| crystal | symmetry | method | remark | highest zone-center phonon [cm⁻¹] |
|---|---|---|---|---|
| Fe3RhIr | Cmcm, No. 63 | ML-r²SCAN | without LO-TO splitting | 280 |
| ScIn3Ti2O10 | P21, No. 4 | ML-r²SCAN+U | without LO-TO splitting | 775 |
| AgAl(SeO4)2 | C2/m, No. 12 | ML-r²SCAN+U | without LO-TO splitting | 991 |
| Ho2Rh3In | R-3m | ML-r²SCAN | without LO-TO splitting | 234 |
| CdSbTe2Br | I-4m2 | ML-r²SCAN+rVV10 | without LO-TO splitting | 169 |
| Ga4O5F2 | C2/m | ML-r²SCAN | without LO-TO splitting | 810 |
| CrGeSe3 | R-3, No. 148 | ML-r²SCAN+rVV10 | without LO-TO splitting | 340 |
| Rh3S8 | P21/c, No. 14 | ML-r²SCAN | without LO-TO splitting | 470 |
| Mg4CoO5 | P3m1, No. 156 | ML-r²SCAN+U | without LO-TO splitting | 641 |
| CsTlGe2Te4 | P21/c, No. 14 | ML-r²SCAN+rVV10 | without LO-TO splitting | 244 |
| La2OSeF2 | P63/m, No. 176 | ML-r²SCAN | without LO-TO splitting | 463 |
| CsZnAgBi2Se5 | Pnma, No. 62 | ML-r²SCAN | without LO-TO splitting | 210 |
| DyAlO2F2 | F-43m, No. 216 | ML-r²SCAN | without LO-TO splitting | 728 |
| BrOF3 | P212121, No. 19 | ML-r²SCAN+rVV10 | without LO-TO splitting | 880 |
| MgW2Cl10 | Cc, No. 9 | ML-r²SCAN+U+rVV10 | without LO-TO splitting | 397 |
| Sr2PbSi3O9 | P-1, No. 2 | ML-r²SCAN | without LO-TO splitting | 1089 |